Estimates from a network trained on simulations for possibly hypothetical materials (not calculations)

Crystal, Space group, Case, Theory, Remark, Result
trigonal intermetallic MgAl2Sn2, P-3m1, -, ML-DFT-r2SCAN, -, plasma energy 3.5 eV
oxygen in tungsten at 850 K, -, -, ML-DFT-r2SCAN, -, ΔG_seg (bulk → GB) -3.1 eV
monoclinic gallium oxide (Ga2O3), C2/m, "Pd substituting for Ga, in the growth that favours it most", ML-r2SCAN with HSE06 band edges, further charges may be stable, defect formation energy E^f for a mid-gap Fermi level 0.6 eV
monoclinic AgSe2Te6Ti, C2, -, ML-r2SCAN+rVV10, -, ΔEf -0.3 eV/atom
trigonal cobalt gallium germanide (CoGaGe2), P-3m1, (10-14)-oriented surface, ML-RPBE, -, DFT-RPBE adsorption energy E_ads of H 0.0 eV
Pb(001) on top of LaPO4(001), -, -, ML-r2SCAN+rVV10, this method failed a lab check, interfacial cleavage energy 0.4 J/m2
Na(110) on top of YF3(010), -, -, ML-r2SCAN+rVV10, this method failed a lab check, interfacial cleavage energy 0.3 J/m2
monoclinic O6PoTi2, C2, -, ML-r2SCAN+U+rVV10, -, compression modulus 119 GPa
GaN(000-1) contacted by VSi2, -, -, ML-r2SCAN with HSE06 band edges, this method failed a lab check, Schottky barrier Φn 0.1 eV
GaTi2Mo, Pmmm, -, ML-DFT-r2SCAN, -, electron-phonon resistivity at 300 K 36 μΩ cm
"a-SiZrAlCaON (21.1 at.% Si, 10.6 at.% Zr, 3.4 at.% Al, 2.6 at.% Ca, 44.9 at.% O and 17.4 at.% N)", -, -, ML-r2SCAN+rVV10, a learned potential made the glass, Young's modulus (Y) 117 GPa
Ga2AsSb(110) contacted by YGa2, -, -, ML-DFT-r2SCAN, -, interface energy 0.5 J/m2